crystal & functional & remark & result \\
\hline
Rh(001) coating on Si-terminated Ti3SiC2(0001) (312 MAX type) & ML-r2SCAN+rVV10 & this method failed a lab check & separation work 5.4 J m-2 \\
amorphous In-Te-Al-O (cation ratio In:Te:Al = 84:9:7) & ML-r2SCAN meta-GGA & a learned potential made the glass & static dielectric constant ε0 16 \\